Values estimated by a neural network for materials that may not exist

Ba2 Ga1 Rb1 Se4 [Pnma]
functional: ML-r2SCAN
electronic permittivity by r2SCAN: 4.8

Ra3Co4Ge2P10Ir6 [C2/m]
functional: ML-r²SCANh
energy of formation: -0.7 eV/atom